formula & space group & method & energy of formation [eV per atom] \\
\hline
Li2Eu5Th3O11 & C2/m & ML-r2SCAN & -3.20 \\
PdPt6B3 & P1 & ML-r2SCAN & -0.22 \\
orthorhombic Mo$_{6}$CoCrTi & P222 & ML-r2SCAN & 0.03 \\
hexagonal Ba$_{2}$CaCoSiMo$_{4}$O$_{15}$ & P6$_{3}$mc & ML-r2SCAN & -2.51 \\
rhombohedral MnSr$_{7}$Ba$_{24}$O$_{32}$ & R3m & ML-r2SCAN & -2.75 \\
C14H12Br2N8O4Ti & P-1 & ML-r²SCAN+rVV10 & -0.29 \\
orthorhombic In$_{2}$AgY$_{2}$ & Pmc2$_{1}$ & ML-r2SCAN & -0.53 \\
LaMn & Pm-3m & ML-r2SCAN & 0.12 \\
monoclinic SnZrMgO$_{4}$ & P2$_{1}$/c & ML-r²SCAN+rVV10 & -2.81 \\
tetragonal Cu$_{2}$SnCe$_{2}$ & P4/mbm & ML-r2SCAN & -0.40 \\
Sc4In2Ga5 & C2/c & ML-r2SCAN & -0.55 \\
triclinic NaGe$_{3}$LuO$_{8}$ & P-1 & ML-HSE06 & -2.15 \\